Values estimated by a neural network for materials that may not exist (not simulated directly)

| crystal | symmetry | functional | formation energy per atom [eV atom⁻¹] |
|---|---|---|---|
| tetragonal TiMn₂Al₃Fe₁₄ | I-4 | ML-r2SCAN | -0.07 |
| monoclinic Na₂Fe(SC₄)₂·2H₂O | P2₁/c | ML-r2SCAN+U | -0.37 |
| trigonal Ag₂HfS₂ | P-3 | ML-r2SCAN | -0.93 |
| tetragonal TiFe₂Ge₂ | I4/mmm | ML-r2SCAN | -0.14 |
| tetragonal LaPd₄Al | P4/mmm | ML-r2SCAN | -0.83 |
| K2Gd2ZrO6 | C2/m | ML-r2SCAN+rVV10 | -3.21 |
| triclinic HfMgNiO₄ | P1 | ML-r2SCAN+U | -2.85 |
| monoclinic ordered AgMg₁.₅Hg₁.₅Be₂ScSe₇ | Pm | ML-HSEsol | -0.96 |
| CsSrHgN | P4/nmm | ML-r2SCAN+rVV10 | -0.43 |
| monoclinic SbSiSe | C2/m | ML-r2SCAN+rVV10 | -0.15 |
| Cu3Ni9As8 | P21/m | ML-r2SCAN | -0.20 |
| trigonal SrGeAs₂O₆ | P-3m1 | ML-HSE06 | -1.74 |